Machine-learning estimates, not calculations

formula, space group, system, functional, result
wurtzite GaN, P63mc, V_N-Cu_i pair, ML-estimated HSE06, binding energy (positive if they attract) (v_N(-1) + Cu_i(+1) → v_N–Cu_i(0)) 2.31 eV
cubic Sc₂O₃, -, zinc replacing scandium adjacent to vanadium in an interstitial position, surrogate HSE06 hybrid DFT, binding energy (positive if they attract) (Zn_Sc(-1) + vanadium_i(+3) → Zn_Sc–vanadium_i(+2)) 1.77 eV
β-Ga2O3, -, Ca on Ga's site next to a vacancy of Ga, ML-estimated HSE06, binding energy evaluated at the host's own trapped hole's level 1.59 eV
α-Al2O3, R-3c, Ge_Al substitutional defect paired with one Ni atom in an interstitial position at nearest-neighbour distance, ML-HSE06, binding energy (attraction positive) for Ge_Al(-3) + Ni_i(0) → Ge_Al–Ni_i(-3) 1.62 eV